Rough figures, taken from calculations and perturbed at random

## monoclinic hafnium oxide (No. 14), C–Lu complex (C_O–Lu_Hf)
approximate HSE results
remark: the host may rearrange around C_O–Lu_Hf(+5); C_O–Lu_Hf(+5) may not be converged
ε(5+/3+) − E_v: 2.37 eV